Machine-learning estimates for materials that may not exist (not first-principles results).

ZnSrSb<sub>2</sub> (No. 122)
functional: ML-r2SCAN+rVV10
lowest plasmon energy ħω_pl: 12.7 eV

Sr<sub>3</sub>Pd<sub>3</sub>Si (No. 12)
functional: ML-r2SCAN
Young's modulus E: 51 GPa

Mg<sub>3</sub>ZnTe<sub>4</sub> (No. 215)
functional: ML-r2SCAN
sound velocity v<sub>T</sub> (shear mode): 1.91 km s⁻¹

Mg<sub>4</sub>Ta<sub>3</sub>W<sub>2</sub>Au<sub>5</sub> (No. 57)
functional: ML-r2SCAN
CIE L*: 80.7

Ba<sub>6</sub>Na<sub>2</sub>HfSn<sub>2</sub>Cl<sub>22</sub> (No. 4)
functional: ML-r2SCAN+rVV10 shifted to the HSE06 gap
birefringence (λ = 589 nm): 0.0155

KAsWO<sub>6</sub> (No. 149)
functional: ML-r2SCAN
density of states effective mass for electrons: 1.35 m_0

Zn<sub>7</sub>In (No. 225)
functional: ML-r2SCAN
volume-normalised absorption cross-section of a small spherical particle in water over 400–700 nm: 7.13 μm²/μm³

Zr<sub>5</sub>Rh<sub>4</sub>Sn (No. 221)
functional: ML-r2SCAN
solar energy absorption of an opaque layer: 41.0 %